Machine-learning estimates, not calculations

β-Si3N4, Br substituting for N paired with the Re_Si substitutional defect at nearest-neighbour distance by ML-HSE06 (remark: shallow levels aren't counted) → location of ε(+4/+3) above the valence band edge 0.16 eV
crystalline InGaZnO4, with Ga and Zn ordered in rows, P on Zn's site next to Si on Zn's site by estimated HSE06 → fixed-charge binding energy (q = +3) -0.33 eV